ML estimates (not calculations):

compound, symmetry, case, theory, remark, result
Ti, P63/mmc, strontium dissolved at low concentration, ML-DFT-r2SCAN, -, enthalpy of solution from the pure element 3.3 eV
YIrInGe, Cmc21, -, ML-DFT-r2SCAN, -, bulk modulus 115 GPa
HfCu2S3, Pmmm, -, ML-r2SCAN and r2SCAN+rVV10, -, low-frequency dielectric constant 18
(H3O)2ZnHf2(SO4)6·2H2O, P1, "Zn and Hf on each other's sites, charge: 0", ML-r2SCAN+rVV10, -, energy required to interchange two atoms on nearby lattice sites 1.0 eV
CsTi2W8Sb20N40, Pm, (010) surface, an ML model of the study of adsorption in HSE06 (starting from r2SCAN's structures), -, energy of adsorption of CO from the Heyd–Scuseria–Ernzerhof (HSE06) functional -0.4 eV
amorphous Sn57S39Si4 oxide, -, -, ML-r2SCAN+rVV10, a learned potential made the glass, formation energy per atom (E_form) -1.8 eV/atom
Pb0.5Ba0.5SnO3/Na0.5K0.5SbO3 interface on a (001) BaSnO3 substrate, -, -, an ML model of a dielectric-dependent hybrid+SOC, this method failed a lab check, VBO (Ba0.5Pb0.5SnO3 − K0.5Na0.5SbO3) 0.2 eV
PbSnO3/KSbO3 on BiScO3(001), -, -, an ML model of a dielectric-dependent hybrid+SOC, this method failed a lab check, VBO (PbSnO3 − KSbO3) 0.8 eV
monolayer WSi2N4 on Ru(10-10), -, -, ML-r2SCAN+rVV10, -, energy per unit area to separate the interface into unrelaxed slabs 0.6 J m⁻²
"Fe–Cr–B amorphous alloy (79 at.% Fe, 10 at.% Cr and 11 at.% B)", -, -, ML-DFT-r2SCAN, a learned potential made the glass, formation energy per atom (E_form) 0.1 eV/atom
PtPd10Ag3Al4Sc6, C2/m, -, "ML-r2SCAN, from the Fermi surface", -, average plasma frequency 3.7 eV
AlF3(10−10)/Ru(0001) interface, -, -, ML-r2SCAN+rVV10, this method failed a lab check, interface separation energy 0.3 J m⁻²